Approximate values from a learned model (not simulated directly).

Q: What does ML-r2SCAN+rVV10 give for the (111) surface of Bi3TeMoAsO11 in P-42m?
A: The ionization energy is 6.08 eV.

Q: What does ML-r2SCAN+rVV10 give for the (310) surface of BiScTe3 in Pna21?
A: The ionization energy is 5.17 eV.

Q: What does ML-r2SCAN+rVV10 give for Rb2TlSb(10-1) surface in P21/m?
A: The ionization energy is 2.26 eV.

Q: What does ML-DFT-r2SCAN give for NaAl2SiAsO8(20-21) surface in P-3m1?
A: The ionization energy is 6.74 eV.

Q: What does ML-r2SCAN+rVV10 give for the (110) surface of Ba7SrSn4 in P-43m?
A: The ionization energy is 2.31 eV.

Task: estimate the ML-r2SCAN+rVV10 result for the (010) surface of ZnInSiAs3 in Cm.
Answer: ionization energy 5.19 eV

Task: estimate the ML-DFT-r2SCAN result for Ag2USe3(001) surface in Immm.
Answer: ionization energy 5.06 eV

Task: estimate the ML-r2SCAN+rVV10 result for PaSnCl6(10-11) surface in R-3.
Answer: ionization energy 5.29 eV

Q: What does ML-r2SCAN+rVV10 give for Mg2CdO3(211) surface in I4/mmm?
A: The ionization energy is 4.84 eV.

Task: estimate the ML-r2SCAN+U+rVV10 result for praseodymium cuprate(103) surface in I4/mmm (remark: 4f levels left out).
Answer: ionization energy 5.65 eV

Q: What does ML-DFT-r2SCAN give for Rb2Na4AlBrO4(0001) surface in R3m?
A: The ionization energy is 3.26 eV.

Task: estimate the ML-DFT-r2SCAN result for La(HSO4)3(21-31) surface in P63.
Answer: ionization energy 8.04 eV

Task: estimate the ML-DFT-r2SCAN result for the (10-1) surface of BaAl2TeO6 in P-1.
Answer: ionization energy 5.58 eV

Q: What does ML-r2SCAN+U give for Zn5O8(011) surface in C2/m?
A: The ionization energy is 5.71 eV.

Task: estimate the ML-DFT-r2SCAN result for the (011) surface of La2GeS5 in P21/c.
Answer: ionization energy 5.83 eV

Q: What does ML-r2SCAN+rVV10 give for Mg3In2S6(01-11) surface in P-3m1?
A: The ionization energy is 5.75 eV.

Q: What does ML-r2SCAN+rVV10 give for Ge4Te3S(10-1) surface in P2/c?
A: The ionization energy is 4.58 eV.

Task: estimate the ML-r2SCAN+rVV10 result for the (001) surface of Ga5P3Te2S in C2.
Answer: ionization energy 5.58 eV

Q: What does ML-DFT-r2SCAN give for K3AgCr2O8(01-11) surface in P-3m1?
A: The ionization energy is 5.09 eV.

Q: What does ML-DFT-r2SCAN give for the (210) surface of SmLuO3 in Pnma (remark: 4f levels left out)?
A: The ionization energy is 5.76 eV.

Task: estimate the ML-DFT-r2SCAN result for NaMn3GdO8(101) surface in P21.
Answer: ionization energy 5.53 eV

Q: What does ML-DFT-r2SCAN give for Ga2AlO4(001) surface in C2/m?
A: The ionization energy is 6.63 eV.

Task: estimate the ML-r2SCAN+rVV10 result for the (11-20) surface of InAlF6 in R-3.
Answer: ionization energy 9.97 eV

Q: What does ML-DFT-r2SCAN give for the (110) surface of Y3Dy5O12 in Ia-3d (remark: 4f levels left out)?
A: The ionization energy is 4.79 eV.

Q: What does ML-DFT-r2SCAN give for Cr2Bi3Pb5Br5O10(001) surface in P-1?
A: The ionization energy is 4.42 eV.

Q: What does ML-r2SCAN+rVV10 give for Ti2TcO6(100) surface in Pnnm?
A: The ionization energy is 6.50 eV.

Q: What does ML-r2SCAN+rVV10 give for Li4SiAs2(0001) surface in R-3m?
A: The ionization energy is 3.17 eV.

Q: What does ML-DFT-r2SCAN give for the (112) surface of Na2AgSiO4 in P4/nmm?
A: The ionization energy is 5.02 eV.

Q: What does ML-DFT-r2SCAN give for NiZrO3(100) surface in P21/c?
A: The ionization energy is 5.67 eV.

Task: estimate the ML-r2SCAN+rVV10 result for IrGeS(100) surface in P21/c.
Answer: ionization energy 5.55 eV

Task: estimate the ML-r2SCAN+rVV10 result for the (11-20) surface of Li7N2At in R3m.
Answer: ionization energy 3.34 eV

Task: estimate the ML-r2SCAN+rVV10 result for the (110) surface of CF4 in I-43m.
Answer: ionization energy 10.14 eV